ScSbS3 in P21/m, phosphorus on the sulfur site by an ML model of the study of a defect (r2SCAN, against HSE06's band edges, with one trapped carrier's self-interaction removed) (remark: further charges may be stable) → defect formation energy for a midgap Fermi level, minimized over the allowed atomic chemical potentials 0.90 eV
CdZn4Se4S in Imm2, indium on the cadmium site, in the growth that favours it most by ML-r2SCAN with HSE06 band edges (remark: further charges may be stable) → formation energy with the Fermi level at midgap -0.12 eV
ordered Hg0.5Mg0.5Te in Pmn21, antisite tellurium on the magnesium sublattice, in the growth that favours it most by ML-r2SCAN+rVV10 with HSE06 band edges (remark: further charges may be stable) → formation energy with the Fermi level at midgap 1.34 eV
K2PdSi5S12 in P4/mbm, carbon on the sulfur site by an ML model of the study of a defect (r2SCAN, against HSE06's band edges) (remark: further charges may be stable) → defect formation energy for a midgap Fermi level, minimized over the allowed atomic chemical potentials 3.91 eV
ordered Zn0.25Cd0.75Te in P-43m, interstitial tellurium, in the growth that favours it most by ML-r2SCAN+rVV10 with HSE06 band edges (remark: further charges may be stable) → formation energy with the Fermi level at midgap 1.76 eV
Mg2GeO4 in Fd-3m, aluminum on the magnesium site by an ML model of the study of a defect (r2SCAN, against HSE06's band edges, with one trapped carrier's self-interaction removed) (remark: further charges may be stable) → defect formation energy for a midgap Fermi level, minimized over the allowed atomic chemical potentials -0.51 eV
PtIn6Ge2O9 in Fm-3m, interstitial hydrogen atom, in the growth that favours it most by ML-r2SCAN with HSE06 band edges (remark: further charges may be stable) → formation energy with the Fermi level at midgap 0.75 eV
Cd2Sn2AsP3 in C2, O on As's site, in the growth that favours it most by ML-r2SCAN with HSE06 band edges (remark: further charges may be stable) → formation energy with the Fermi level at midgap 1.63 eV
Ag2HfF6 in P-62m, niobium on the hafnium site, in the growth that favours it most by ML-r2SCAN with HSE06 band edges (remark: further charges may be stable) → formation energy with the Fermi level at midgap 2.28 eV
SrCa2O3 in P-3m1, interstitial lithium atom by an ML model of the study of a defect (r2SCAN, against HSE06's band edges) (remark: further charges may be stable) → defect formation energy for a midgap Fermi level, minimized over the allowed atomic chemical potentials 0.17 eV
Ga5Ag2P3S4 in P1, interstitial P, in the growth that favours it most by ML-r2SCAN with HSE06 band edges (remark: further charges may be stable) → formation energy with the Fermi level at midgap 2.50 eV
Ba2TiS4 in P21/m, phosphorus on the sulfur site, in the growth that favours it most by ML-r2SCAN+rVV10 with HSE06 band edges (remark: further charges may be stable) → formation energy with the Fermi level at midgap 1.82 eV